At the ML-DFT (PBEsol) level, lutetium indium carbide (Lu₂InC) (space group P6₃/mmc) shows a resistivity ρ at 300 K of 27.3 micro-ohm cm. According to ML-r2SCAN+rVV10, BAs(111)B on W₂C(010) (remark: this method failed a lab check) has an ideal work of separation of 3.87 J/m^2. At the ML-r2SCAN meta-GGA level, amorphous Ta83Al12Pd5 oxide (remark: a learned potential made the glass) shows a static dielectric constant of 16.8. According to ML-HSE06 + SOC, the GaAs/AlAs₁₋ₓPₓ (x = 0.5625) interface, strained to GaAs (001) (remark: this method failed a lab check) has a conduction band offset (AlAs₀.₄₃₇₅P₀.₅₆₂₅ relative to GaAs) of -0.17 eV.